Neural-network predictions for materials that may not exist:

According to ML-HSE06 + spin-orbit coupling, the interface of Hg$_{0.25}$Zn$_{0.75}$Se$_{0.9375}$Te$_{0.0625}$ with GaSb on a (110) InP substrate (remark: this method failed a lab check) has a barrier height for holes going from the first layer to the second layer of -1.41 eV. At the ML-HSE06 + spin-orbit coupling level, the interface of GaAs with In$_{0.0625}$Al$_{0.9375}$As$_{0.5}$P$_{0.5}$ on a (001) Al$_{0.375}$Ga$_{0.625}$As substrate (remark: this method failed a lab check) shows a barrier height for holes going from the first layer to the second layer of 0.71 eV. At the ML-HSE06 + spin-orbit coupling level, Si0.03125Ge0.875Sn0.09375/Si on Si(001) (remark: this method failed a lab check) shows a barrier height for holes going from the first layer to the second layer of 1.23 eV. At the ML-HSE06 + spin-orbit coupling level, the interface of Si$_{1-x}$Ge$_x$ (x = 0.9375) with MgS on a (001) Si$_{0.375}$Ge$_{0.625}$ substrate (remark: this method failed a lab check) shows a barrier height for holes going from the first layer to the second layer of 2.54 eV. At the ML-HSE06 + spin-orbit coupling level, the interface of In$_{0.125}$Al$_{0.75}$Ga$_{0.125}$As with Zn$_{0.1875}$Cd$_{0.3125}$Mg$_{0.5}$Se on a (110) AlP substrate (remark: this method failed a lab check) shows a barrier height for holes going from the first layer to the second layer of 0.96 eV. At the ML-HSE06 + spin-orbit coupling level, the interface of In$_{0.625}$Ga$_{0.375}$As$_{0.9375}$P$_{0.0625}$ with CdSe on a (001) GaSb substrate (remark: this method failed a lab check) shows a barrier height for holes going from the first layer to the second layer of 0.87 eV. According to ML-HSE06 + spin-orbit coupling, GaAs/Si0.71875Ge0.28125 on GaAs(001) (remark: this method failed a lab check) has a barrier height for holes going from the first layer to the second layer of -0.07 eV. At the ML-HSE06 + spin-orbit coupling level, GaAs0.625P0.375/In0.375Ga0.625As on GaP(001) (remark: this method failed a lab check) shows a barrier height for holes going from the first layer to the second layer of -0.39 eV. According to ML-HSE06 + spin-orbit coupling, GaAs0.875P0.125/Hg0.4375Zn0.5625S on GaAs(001) (remark: this method failed a lab check) has a barrier height for holes going from the first layer to the second layer of 0.97 eV. At the ML-HSE06 + spin-orbit coupling level, the interface of Al$_{0.375}$Ga$_{0.625}$As$_{0.875}$Sb$_{0.125}$ with In$_x$Al$_{1-x}$As (x = 0.25) on a (001) GaAs substrate (remark: this method failed a lab check) shows a barrier height for holes going from the first layer to the second layer of 0.36 eV. According to ML-HSE06 + spin-orbit coupling, the interface of AlN with In$_{0.25}$Al$_{0.3125}$Ga$_{0.4375}$N on a (0001) AlN substrate (remark: this method failed a lab check) has a barrier height for holes going from the first layer to the second layer of -0.91 eV. According to ML-HSE06 + spin-orbit coupling, the interface of Ge$_{1-x}$Sn$_x$ (x = 0.09375) with In$_{0.375}$Al$_{0.625}$As$_{0.25}$P$_{0.75}$ on a (001) GaAs substrate (remark: this method failed a lab check) has a barrier height for holes going from the first layer to the second layer of 1.43 eV. According to ML-HSE06 + spin-orbit coupling, the interface of Sn with In$_x$Ga$_{1-x}$Sb (x = 0.875) on a (001) AlAs$_{0.375}$Sb$_{0.625}$ substrate (remark: this method failed a lab check) has a barrier height for holes going from the first layer to the second layer of -0.55 eV. According to ML-HSE06 + spin-orbit coupling, the interface of In$_x$Ga$_{1-x}$P (x = 0.5) with In$_{0.1875}$Ga$_{0.8125}$As$_{0.75}$P$_{0.25}$ on a (001) GaAs substrate (remark: this method failed a lab check) has a barrier height for holes going from the first layer to the second layer of -0.41 eV. At the ML-HSE06 + spin-orbit coupling level, the interface of GaN with In$_x$Ga$_{1-x}$N (x = 0.375) on a (0001) GaN substrate (remark: this method failed a lab check) shows a barrier height for holes going from the first layer to the second layer of -0.41 eV. According to ML-HSE06 + spin-orbit coupling, the interface of In$_x$Ga$_{1-x}$P (x = 0.9375) with AlAs on a (001) GaSb substrate (remark: this method failed a lab check) has a barrier height for holes going from the first layer to the second layer of -0.04 eV. At the ML-HSE06 + spin-orbit coupling level, the interface of In$_{0.75}$Al$_{0.25}$As$_{0.3125}$P$_{0.125}$Sb$_{0.5625}$ with Hg$_{0.3125}$Mg$_{0.6875}$Se$_{0.25}$Te$_{0.75}$ on a (110) CdTe substrate (remark: this method failed a lab check) shows a barrier height for holes going from the first layer to the second layer of 0.80 eV. According to ML-HSE06 + spin-orbit coupling, the interface of Ge with In$_x$Al$_{1-x}$As (x = 0.4375) on a (001) InP substrate (remark: this method failed a lab check) has a barrier height for holes going from the first layer to the second layer of 0.97 eV. At the ML-HSE06 + spin-orbit coupling level, the interface of GaAs$_{1-x}$Sb$_x$ (x = 0.9375) with In$_{0.75}$Al$_{0.25}$As$_{0.25}$P$_{0.75}$ on a (001) InP substrate (remark: this method failed a lab check) shows a barrier height for holes going from the first layer to the second layer of 1.21 eV. According to ML-HSE06 + spin-orbit coupling, the interface of In$_{0.125}$Al$_{0.8125}$Ga$_{0.0625}$As$_{0.1875}$P$_{0.8125}$ with In$_{0.125}$Al$_{0.75}$Ga$_{0.125}$P$_{0.8125}$Sb$_{0.1875}$ on a (001) GaAs substrate (remark: this method failed a lab check) has a barrier height for holes going from the first layer to the second layer of -0.36 eV. At the ML-HSE06 + spin-orbit coupling level, the interface of In$_x$Al$_{1-x}$P (x = 0.25) with Zn$_{0.3125}$Mg$_{0.6875}$S$_{0.625}$Se$_{0.375}$ on a (001) Zn$_{0.875}$Cd$_{0.125}$Se substrate (remark: this method failed a lab check) shows a barrier height for holes going from the first layer to the second layer of 1.14 eV. At the ML-HSE06 + spin-orbit coupling level, the interface of CdS with MgSe on a (110) MgS$_{0.5}$Te$_{0.5}$ substrate (remark: this method failed a lab check) shows a barrier height for holes going from the first layer to the second layer of 0.30 eV. According to ML-HSE06 + spin-orbit coupling, the interface of In$_{0.5625}$Ga$_{0.4375}$As$_{0.8125}$Sb$_{0.1875}$ with In$_x$Ga$_{1-x}$Sb (x = 0.25) on a (001) In$_{0.375}$Ga$_{0.625}$As substrate (remark: this method failed a lab check) has a barrier height for holes going from the first layer to the second layer of -0.68 eV. At the ML-HSE06 + spin-orbit coupling level, the interface of CdS$_{1-x}$Se$_x$ (x = 0.6875) with Al$_x$Ga$_{1-x}$Sb (x = 0.1875) on a (001) GaSb substrate (remark: this method failed a lab check) shows a barrier height for holes going from the first layer to the second layer of -1.47 eV.